# Approximate values from a learned model for possibly hypothetical materials (not first-principles results)

ML-r2SCAN + SOC run on KAgF4 [C2/c] finished: k-linear spin-splitting coefficient of the valence band = 0.0000 eV Å
ML-r2SCAN + SOC run on Ba2Pd(OH)6 [P21/c] finished: k-linear spin-splitting coefficient of the valence band = 0.0000 eV Å
ML-r2SCAN + SOC run on Ba2SrF6 [Immm] finished: k-linear spin-splitting coefficient of the valence band = 0.0000 eV Å
ML-r2SCAN + SOC run on C8H12MnN10O2 [Cc] finished: k-linear spin-splitting coefficient of the valence band = 0.0445 eV Å